{"compound": "zinc metatitanate (101̄4) (ilmenite type)/thallium(0001) interface", "method": "ML-r2SCAN+rVV10", "remark": "this method failed a lab check", "work of separation W_sep [J/m²]": 0.5}
{"compound": "SnRh₂ZnO₆", "space_group": "Cm, monoclinic", "system": "neutral Sn-site vacancy (V(Sn)), Sn-rich", "method": "ML-r2SCAN meta-GGA", "formation energy E_f [eV]": 5.6}
{"compound": "IrNi in contact with a-HfSiO₄, interfacial oxygen 7 nm⁻²", "method": "ML-r2SCAN meta-GGA", "remark": "a learned potential made the glass; this method failed a lab check", "effective gate work function φ_m,eff [eV]": 6.0}
{"compound": "R3̄m cadmium cyanamide (112̄0) covered by Cmcm V₂B₃(010)", "method": "ML-r2SCAN+rVV10", "remark": "this method failed a lab check", "work of separation W_sep [J/m²]": 2.4}
{"compound": "Fm3̄m lead selenide (100) covered by Fd3̄m lanthanum hafnate (110)", "method": "ML-r2SCAN+rVV10", "remark": "this method failed a lab check", "work of separation W_sep [J/m²]": 0.4}
{"compound": "scandium oxide (110) (bixbyite type)/aluminum(111) interface", "method": "ML-r2SCAN+rVV10 with HSE06 band edges", "n-SBH [eV]": 1.4}
{"compound": "Tc₃S₃I", "space_group": "R3̄, rhombohedral", "system": "(101̄1) surface", "method": "ML-RPBE", "OH adsorption energy using the revised PBE functional of Hammer, Hansen and Nørskov [eV]": 0.3}
{"compound": "zirconium tin gallium indium oxide glass (Zr₀.₅₇Sn₀.₁₆Ga₀.₁₄In₀.₁₃O₁.₈₆₅)", "method": "ML-r2SCAN+rVV10", "remark": "a learned potential made the glass", "volumetric mass density [g cm⁻³]": 5.8}
{"compound": "zinc pyrophosphate", "space_group": "C2/m, monoclinic", "method": "ML-HSE06 hybrid DFT", "optical permittivity ε_opt": 2.9}
{"compound": "P4̄m2 AlInAs₂(112) [zincblende (110)] covered by Fd3̄m zinc gallate (111), lattice match 3", "method": "ML-r2SCAN+rVV10", "remark": "this method failed a lab check", "work of separation W_sep [J/m²]": 1.8}
{"compound": "Mg₂PN₃", "space_group": "Cc, monoclinic", "method": "ML-r2SCANh", "static dielectric constant": 9}
{"compound": "IrSiAsP", "space_group": "P21", "method": "ML-DD-r2SCANH with spin-orbit coupling", "estimated E_g [eV]": 1.1}
{"compound": "La0.5Bi0.5ScO3/SrZr0.25Sn0.75O3 on SrTiO3(001)", "method": "an ML model of a dielectric-dependent hybrid + SOC", "remark": "this method failed a lab check", "ΔE_v (La₀.₅Bi₀.₅ScO₃ relative to SrZr₀.₂₅Sn₀.₇₅O₃) [eV]": 1.6}
{"compound": "I4₁/a SrZnF₄(112) covered by I4̄ trinickel phosphide (110)", "method": "ML-r2SCAN+rVV10", "remark": "this method failed a lab check", "work of separation W_sep [J/m²]": 0.7}
{"compound": "AuAgPd", "space_group": "Imm2, orthorhombic", "method": "ML-DFT (PBEsol)", "estimated E_g [eV]": 0.0}
{"compound": "RuCa₂Na₃O₆", "space_group": "C2/m, monoclinic", "method": "ML-r2SCAN+U", "electron band mass [m_e]": 10}